Surrogate-model predictions

We ran surrogate r2SCAN+rVV10 on a film of hexagonal Mg(0001) on hexagonal TaSi2(10-10) and found that its work of separation is 1.97 J m-2.
When R-3m Ba2NF(10-14) on I-4 Cu2ZnSnSe4(100) is calculated with surrogate r2SCAN+rVV10, the work of separation is 1.43 J m-2.
When Fm-3m GdSb(100) on Fm-3m PbSe(110) is calculated with surrogate r2SCAN+rVV10 (remark: this method failed a lab check: work of separation), the work of separation is 0.89 J m-2.
When a film of hexagonal NbAu2(10-10) on tetragonal LaCuOS(101) is calculated with surrogate r2SCAN+rVV10 (remark: this method failed a lab check: work of separation), the work of separation is 2.57 J m-2.
When a TiAl(101)/B-type pentoxide-structured Ta2O5(111) stack is calculated with surrogate r2SCAN+rVV10 (remark: this method failed a lab check: a work of adhesion's change between two substrates), the work of separation is 1.82 J m-2.
When a film of tetragonal Cu2CdSnS4(001) on tetragonal LaCuOS(001) is calculated with surrogate r2SCAN+rVV10, the work of separation is 0.97 J m-2.
We ran surrogate r2SCAN+rVV10 on Im-3m V(111) on P63/mmc Mg(0001) and found that its work of separation is 2.45 J m-2.
We ran surrogate r2SCAN+rVV10 on a Cu(001)/scheelite-structured LiYF4(112) stack (remark: this method failed a lab check: a work of adhesion's change between two substrates) and found that its work of separation is 0.47 J m-2.
When a film of cubic TbHg(111) on hexagonal Ti(10-11) is calculated with surrogate r2SCAN+rVV10, the work of separation is 2.99 J m-2.
We ran surrogate r2SCAN+rVV10 on a film of cubic HfRu(100) on hexagonal LaBr3(11-20) (remark: this method failed a lab check: work of separation) and found that its work of separation is 0.92 J m-2.
We ran surrogate r2SCAN+rVV10 on a film of hexagonal AlB2(10-11) on tetragonal CoGa3(001) and found that its work of separation is 2.87 J m-2.
We ran surrogate r2SCAN+rVV10 on a film of pyrite-type PdAs2(110) on monoclinic As2S3(010) (remark: this method failed a lab check: work of separation) and found that its work of separation is 0.49 J m-2.
We ran surrogate r2SCAN+rVV10 on a film of tetragonal InGaSb2(100) [zincblende (110)] on hexagonal CaIn2P2(0001) and found that its work of separation is 1.3 J m-2.
When Pm-3m FeRh(110) on Ia-3 Sc2O3(110) is calculated with surrogate r2SCAN+rVV10 (remark: this method failed a lab check: work of separation), the work of separation is 1.53 J m-2.
We ran surrogate r2SCAN+rVV10 on a film of fcc Th(111) on orthorhombic BaCO3(001) (remark: this method failed a lab check: work of separation) and found that its work of separation is 0.78 J m-2.
We ran surrogate r2SCAN+rVV10 on a CuZn(110)/TiO2-ended cubic perovskite-structured SrTiO3(001) stack (remark: this method failed a lab check: a work of adhesion's change between two substrates) and found that its work of separation is 0.93 J m-2.